Estimated by a model fitted to DFT

| crystal | system | functional | remark | result |
|---|---|---|---|---|
| zinc-blende BAs | first-neighbour pair formed by the F_i defect and Ti occupying one B site | ML-HSE06 | shallow levels aren't counted | 0/-1 level, VBM-referenced 1.59 eV |
| monoclinic ZrO2 | complex of the F_i defect and Mo occupying one Zr site at nearest-neighbour separation | surrogate HSE06 | shallow levels aren't counted | transition level for +1/0 relative to the VBM 2.91 eV |
| cubic GaP | empty Ga lattice site immediately neighbouring a single In atom replacing Ga | ML-predicted HSE06 | - | binding energy (positive if they attract) (In_Ga(0) + v_Ga(-2) → In_Ga–v_Ga(-2)) 0.16 eV |
| alpha-quartz SiO2 | F occupying one O site next to the S_O substitutional defect | surrogate HSE06 | - | binding energy (positive if they attract) (Fermi level at mid-gap) 0.59 eV |